Surrogate-model predictions

crystal; theory; remark; ideal work of separation [J/m2]
orthorhombic IrSi(010)/hexagonal WS2(0001) interface; ML-estimated r2SCAN+rVV10; this method failed a lab check: work of separation; 1.32
R3m NiS(11-20) on R3m BaTiO3(11-20); ML-estimated r2SCAN+rVV10; this method failed a lab check: work of separation; 0.61
NiAl(110)/orthorhombic perovskite-structured NaTaO3(120); ML-estimated r2SCAN+rVV10; this method failed a lab check: a work of adhesion's change between two substrates; 0.76
hexagonal Ti(10-10)/cubic ZrC(100) interface; ML-estimated r2SCAN+rVV10; -; 3.21